Machine-learned estimates follow: all values approximate what the named method would give, and none is a calculation or measurement. Some random noise has been added.

Density functional theory with estimated r2SCAN puts the best-site segregation energy (interface minus semiconductor interior) for the LaRh2/SiGe(001) heterointerface hosting the Li interstitial (remark: an idealized interface) at -0.4 eV.
Our estimated r2SCAN estimate of the segregation energy per atom (most stable interface position minus a position inside the semiconductor) for Ta2Co (relaxed from COD 1524529) on Si(001) with an interstitial C atom at the interface (remark: an idealized interface) is -3.6 eV.
Q: What is the estimated r2SCAN energy of segregation (dopant at the optimal interface site minus dopant in the semiconductor) for Au at an interstitial site placed at the Sn-on-Ge(001) interface (remark: an idealized interface)? A: -3.1 eV.
Using estimated r2SCAN, we find that the dopant segregation energy (positive if the dopant prefers the semiconductor interior to every interface site) for the N interstitial at the interface of In on SiGe(001) (remark: an idealized interface) is -1.43 eV.
With the estimated r2SCAN functional, the segregation energy (minimum dopant energy over interface sites minus its energy within the semiconductor) for W at an interstitial site at the plane of contact between Rh (fcc) and Ge(110) (remark: an idealized interface) works out to -3.82 eV.
Evaluating the interfacial segregation energy (energy at the preferred interface site, taking the semiconductor interior as zero) for a single Al atom replacing Ge at the interface of Be on Ge(110) (remark: an idealized interface) with estimated r2SCAN gives -0.91 eV.
Note that the estimated r2SCAN dopant segregation energy (best interface site relative to the semiconductor interior, negative if the interface is preferred) for a single F interstitial at the interface between Os (hcp) and Si(110) (remark: an idealized interface) is about -1.7 eV.
The estimated r2SCAN data give the interfacial segregation energy (energy at the preferred interface site, taking the semiconductor interior as zero) for one Co atom in an interstitial position at the junction of Cr and Si(001) (remark: an idealized interface) as -2.3 eV.
The estimated r2SCAN number for the segregation energy per atom (most stable interface position minus a position inside the semiconductor) of the P_Ge substitutional defect at the interface between HfSi2 and Ge(110) (remark: an idealized interface) is about -1.3 eV.
With exchange and correlation described by estimated r2SCAN, the interface segregation energy (lowest-energy interface site minus semiconductor bulk site) for the Zn_i defect at an interface site in the Hf2Pd/Si(001) stack (remark: an idealized interface) is -2.0 eV.
In estimated r2SCAN, the interfacial segregation energy associated with interstitial Au at the junction of Os and Ge(110) (remark: an idealized interface) is about -2.3 eV.
Method: estimated r2SCAN; property: segregation energy (minimum dopant energy over interface sites minus its energy within the semiconductor); structure: Sn on the Si sublattice at the amorphous Tb2O3/Si(001) interface (remark: an idealized interface; a learned potential made the glass); value: about 0.1 eV.
We consider B substituting for Si sitting between the ErS (relaxed from COD 1527342) film and the Si(111) surface (remark: an idealized interface), for which the estimated r2SCAN solute segregation energy (energy with the dopant at its preferred interface site less that with it in the semiconductor) is 0.24 eV.
Q: What is the estimated r2SCAN interfacial segregation energy (energy at the preferred interface site, taking the semiconductor interior as zero) for a substitutional B atom sitting between the amorphous Ba0.8La0.2O1.1 film and the Si(001) surface (remark: an idealized interface; a learned potential made the glass)? A: -0.58 eV.
[estimated r2SCAN] The segregation energy (best interface site versus semiconductor bulk, negative values favour pile-up) for one In atom in place of a host Si atom at the Si(001) face beneath a layer of Rh (fcc) (remark: an idealized interface) is about -1.33 eV.
